Estimates, from a fitted model

Columns: ML-estimated fundamental gap [eV]; ML-estimated static permittivity; ML-estimated incompressibility [GPa]
CsSn2SbS6: 2.22 21.2 21.0
Ag2SnHgS4: 1.38 12.0 49.3
CaFeSe0.95S0.05O: 1.81 11.6 65
YbMg1.6Ca0.4Bi2: 0.18 19.9 39.0
tetragonal FeIO4 (I4_1md): 2.20 12.9 60
Rb2Si1.97Ge0.03Hg3S8: 2.85 12.2 23.9
Rb19Hg7H19C4Se19N4: 2.06 9.1 15.9
BaCdSi2O6: 4.81 9.4 83
rhombohedral SbGaMnO4 (R-3m): 2.88 11.0 75
Bi3RbS2Se3: 0.59 67 34.2
Bi4Br3O4F: 2.82 47.0 51
K3BV1.88La0.12O8: 3.32 8.0 33.7
MnGe(OH)6: 4.11 7.9 64
YGaTeO6: 4.54 11.8 156
Lu0.69Yb0.31PO4: 4.65 8.9 150
MgMn2Cl6: 5.19 5.9 24.1